Learned estimates of DFT results:

- KGdZnSe3 (Cmcm): ML-r2SCAN meta-GGA ΔE_f -1.61 eV per atom
- Si4AuSb (Cc): ML-r2SCAN meta-GGA ΔE_f 0.11 eV per atom
- B2 TiRe (110)/cubic CoSi (100) stack: ML-r2SCAN+rVV10 (remark: this method failed a lab check) interfacial work of separation 4.63 J/m²
- BiAl0.75Lu0.25O3/Sr0.5Pb0.5TiO3 heterojunction, coherently strained to (001)-oriented LSAT: an ML model of a dielectric-dependent hybrid + spin-orbit coupling (remark: this method failed a lab check) CBO (Sr0.5Pb0.5TiO3 relative to BiAl0.75Lu0.25O3) -0.20 eV
- tetragonal ZrS (001)/InSe (0001) (P-6m2) stack: ML-r2SCAN+rVV10 (remark: this method failed a lab check) interfacial work of separation 0.38 J/m²
- amorphous 34.4Nb2O5·29.5Ta2O5·36.1TiO2: ML-r2SCAN+rVV10 (remark: a learned potential made the glass) E-modulus 84 GPa
- Rb3TiCrCu2C4O4 (P1): ML-r2SCAN+U ΔE_f -1.15 eV per atom
- Fe (110)/LaGaO3 (010): ML-r2SCAN+rVV10 (remark: this method failed a lab check) interfacial work of separation 2.73 J/m²